Machine-learned estimates follow: all values approximate what the named method would give, and none is a calculation or measurement. Some random noise has been added.

Note on the Fe–Sc complex (Feᵢ–Sc(Ge)) in zincblende Si₀.₅Ge₀.₅ (modeled as an ordered alloy): E_b (neutral defects, positive = bound) with surrogate HSE06 is about 2.29 eV.
The surrogate HSE06 data give the binding energy (positive if they attract) (between neutral defects) for a nickel interstitial adjacent to a zinc interstitial in diamond-cubic germanium as 0.7 eV.
We report the surrogate HSE06 binding energy (neutral defects, energy released on pairing) for Hf on Ge's site next to Pt on Ge's site in diamond-cubic Ge (Fd-3m) as 1.5 eV.
Property: binding energy E_b for neutral defects (positive means attraction); system: a tin–yttrium defect pair (Sn(Ge)–Y(Ge)) in germanium; surrogate HSE06 value: 0.8 eV.
With the surrogate HSE06 functional, the binding energy Eb (> 0 is attractive) for neutral pair from neutral constituents for a pair made of an interstitial chlorine atom and an interstitial sodium atom in Ge works out to 1.2 eV.
